Estimates, from a fitted model

Columns: ML-estimated band gap [eV]; ML-estimated total thermal conductivity [W/(m K)]; ML-estimated Debye temperature [kelvin]
FeBi2S4Br, 0.80 0.94 190
Cs2ZrCl4Br2, 4.05 0.56 150
Cs1.9K0.1InAgBr6, 2.38 0.497 150
Si0.94Pb0.06C, 2.18 91 940
RbNdSiSe4, 2.69 0.82 180
Rb2HgSe2(H2O)2, 2.33 0.77 160
Tb3N4, 1.32 4.32 390
Ag2ZnGeTe4, 0.80 0.97 180